| Compound | Space group | System | Functional | Remark | Result |
|---|---|---|---|---|---|
| Y2FeOs3Si4 | C222 | neutral yttrium-site vacancy, Y-rich chemical potentials | ML-r2SCAN | - | defect formation energy 5.00 eV |
| Bi3Hf on amorphous HfO2 | - | - | ML-r2SCAN | a learned potential made the glass | rigid work of separation 1.04 J m⁻² |
| 2L-AuAgCl4 | - | - | ML-r2SCAN+rVV10 | this method failed a lab check | work of separation W_sep 0.233 J m⁻² |
| CaNb2O4(100) on InGaAs2(100) [zincblende (110)] | - | - | ML-r2SCAN+rVV10 with HSE06 band edges | - | valence band discontinuity ΔEv (positive if higher in CaNb2O4) 0.37 eV |
| InZr | P21/m | - | ML-r2SCAN | - | free-carrier plasma frequency 3.55 eV |
| MnIr2Be | Fm-3m | - | ML-r2SCAN | - | G-modulus 131 GPa |
| CuMnAs(100)/CaNb2O4(010) interface | - | - | ML-r2SCAN+rVV10 with HSE06 band edges | this method failed a lab check | ΦBn 2.02 eV |
| Tl2Mo3O9(TeO3) | P31c | Te and Mo on each other's sites, charge: 0 | ML-r2SCAN | - | total energy change on exchanging the positions of two nearby atoms 1.85 eV |
| interface between TiCa and a-SiO2 | - | - | ML-r2SCAN | a learned potential made the glass; this method failed a lab check | eWF 2.98 eV |
| Mg2Ni2In | P4/mbm | - | ML-r2SCAN | - | free-carrier plasma frequency 4.91 eV |
| GaSb(110) on SrSb2O6(10-11) | - | - | ML-r2SCAN+rVV10 with HSE06 band edges | - | valence band discontinuity ΔEv (positive if higher in GaSb) 4.04 eV |
| amorphous As31Ga8S61 | - | - | ML-r2SCAN+D3 | a learned potential made the glass | ΔEf -0.16 eV/atom |
| NdTiCu14O9 | R3 | (01-15) surface | ML-r2SCAN | - | vacuum work function 4.58 eV |
| amorphous SiO2/HfO2 with an oxide layer of 75% Mg and 25% P | - | - | ML-r2SCAN | a learned potential made the glass; this method failed a lab check; the HfO2 is largely crystalline | Vth change -0.314 V |
| NbFeNiIr | P-62m | - | ML-r2SCAN | - | compression modulus 234 GPa |
| Ga2PN | I-42d | - | ML-r2SCAN | - | high-frequency dielectric constant ε∞ (r2SCAN) 7.95 |